Machine-learning estimates, not calculations

According to surrogate r²SCAN+rVV10, Hf2Si(001) (I4/mcm) grown on MoS2(0001) (R3m) (remark: this method failed a lab check: work of separation) has a work of separation of 2.1 J/m².